Read every value below as a machine-learned estimate of what the stated method would give, not as a calculation or measurement. Some random noise has been added.

ML-estimated r2SCAN work of separation (relaxed separated slabs minus the joined interface, per unit area, with the impurity on its preferred side) for MnP-type NiGe(111) covered first with F at a dose of 8.6e14 cm^-2 and then with Ag(111) (remark: not checked against measurements): 0.6 J/m2.
Applied to caesium chloride-type RuSi(110) coated with Au(001), with S at a coverage of 2/3 ML at the boundary (remark: this method has passed no lab check, and failed one on pairs that react), ML-estimated r2SCAN+rVV10 gives the interfacial work of separation (both surfaces relaxed, impurity retained by the one that binds it more strongly) as 1.0 J/m2.
Our ML-estimated r2SCAN estimate of the relaxed film-substrate work of separation for Ir(111) deposited over Cr at an areal density of 8.2 nm^-2 on rutile-type RuO2(101) (remark: not checked against measurements) is about 3.1 J/m².
If you need the work of adhesion (energy per area to part the interface into relaxed surfaces, leaving the impurity where the energy is lower) for a film of Ir(001) on Al2O3(0001) (corundum structure) with 9.4e14 atoms/cm² of O at the interface (remark: this method failed a lab check: a work of adhesion's change between two substrates), ML-estimated r2SCAN+rVV10 gives 1.4 J/m2.
Applied to Pt(001) deposited over H at a coverage of 0.47 ML on SrF2(111) (fluorite structure) (remark: not checked against measurements), ML-estimated r2SCAN gives the relaxed work of adhesion as about 0.2 J/m2.
Note that the ML-estimated r2SCAN relaxed adhesion energy (work per area to split the interface, minimized over which surface keeps the impurity) for Al(111) on TiSi-ended Mn5Si3-type Ti5Si3(0001) with a sheet density of 6.3e14 Si atoms per cm² where the two meet (remark: not checked against measurements) is 1.6 J/m².
The ML-estimated r2SCAN functional places the work of separation after relaxation for an interface holding a sheet density of 6.2e14 F atoms per cm² between Os(0001) and C54-type TiSi2(010) (remark: not checked against measurements) at about 1.92 J/m².
Result for Cd(0001) in contact with TiO2-ended cubic perovskite-type BaTiO3(001) across an interface containing S at 0.58 monolayer coverage (remark: not checked against measurements), ML-estimated r2SCAN level, work of separation after relaxation: 0.6 J/m².
System: the Cu3Au(111)/VB(101) (CrB structure) stack with F at an areal density of 7.4 nm^-2 between the layers (remark: this method has passed no lab check, and failed one on pairs that react); functional: ML-estimated r2SCAN+rVV10; relaxed separation work: about 1.19 J/m².
Entry for the Cd(0001)/matlockite-type LaOBr(001) boundary decorated with C impurities at 3.5e14 cm⁻² (remark: this method failed a lab check: a work of adhesion's change between two substrates): ML-estimated r2SCAN+rVV10 work of separation = about 0.37 J/m².
For the interfacial work of separation (both surfaces relaxed, impurity retained by the one that binds it more strongly) for Ni(111)/Hf-ended SrHfO3(101) (orthorhombic perovskite structure) with 8.3 atoms of F per square nanometre between film and substrate (remark: not checked against measurements), the ML-estimated r2SCAN value is about 1.1 J/m2.
The relaxed work of separation for the TiN(001)/baddeleyite-type ZrO2(-111) stack with an amount of Cl equivalent to 0.45 ML between the layers (remark: not checked against measurements), according to ML-estimated r2SCAN, is about 0.3 J/m².
Question: For the Al3Sc(111)/C54-type TiSi2(111) boundary decorated with 6.7e14 atoms/cm² of O (remark: this method has passed no lab check, and failed one on pairs that react), what is the relaxed film-substrate work of separation in ML-estimated r2SCAN+rVV10? Answer: 0.94 J/m2.
The ML-estimated r2SCAN+rVV10 functional places the relaxed interfacial work of separation for a layer of Co(0001) on a substrate of ThO2(111) (fluorite structure) with 10.6 S atoms per square nanometre sandwiched between them (remark: this method failed a lab check: a work of adhesion's change between two substrates) at 0.44 J/m².
Q: What is the ML-estimated r2SCAN relaxed separation work for the In(101)/TiSi-ended Mn5Si3-type Ti5Si3(0001) stack with 9.1 atoms of F per square nanometre between the layers (remark: not checked against measurements)? A: 0.62 J/m2.
